Within ML-HSE06 hybrid DFT, monoclinic FrZnGaSe3 (Cc) is found to have an estimated energy band gap of 2.60 eV. monoclinic Ba5Cs5Bi6 (P21/c) was studied in ML-r2SCAN+rVV10, where its E_f equals -0.90 eV atom⁻¹. Within ML-r2SCAN+rVV10, cubic SrInVO5 (I213) is found to have an E_f of -2.60 eV atom⁻¹. amorphous Ta2O5-ZrO2-HfO2 (molar ratio 69.5:15.3:15.3) was studied in ML-r2SCAN meta-GGA (remark: a learned potential made the glass), where its ε(0) equals 19.2. Within ML-r2SCAN meta-GGA, Er22ScMn6In12Si14 (R3m) (remark: 4f levels left out) is found to have an estimated energy band gap of 0.00 eV. tetragonal ordered Mg0.75Zn0.25GeAs2 (P-4) was studied in ML-r2SCAN+rVV10, where its hole effective mass mp* equals 0.40 m0. Within ML-r2SCAN+rVV10, rhombohedral GdZr6I12 (R-3) is found to have a hole effective mass mp* of 3.3 m0. The (11-20) surface plane of rhombohedral Sr6MgSn(BO3)6 (R-3) was studied in ML-r2SCAN meta-GGA, where its ionization potential equals 4.01 eV. monoclinic Co3MnSe4 (Cm) was studied in ML-r2SCAN meta-GGA, where its isotropic average of the lattice thermal conductivity tensor at 300 K without isotopic disorder (phonon Boltzmann equation, r2SCAN meta-GGA) equals 5.9 W/(m·K). kesterite-type Cu2ZnSnS4 (001) with a trigonal MgCl2 (0001) overlayer was studied in ML-r2SCAN+rVV10 with HSE06 band edges, where its valence band offset of the film with respect to the substrate equals -3.94 eV. La2AsSe (R-3m) was studied in ML-r2SCAN+rVV10, where its E_f equals -2.12 eV atom⁻¹. Within ML-r2SCAN meta-GGA, monoclinic Y2Rh4C3S3 (P21/c) is found to have an estimated energy band gap of 0.00 eV.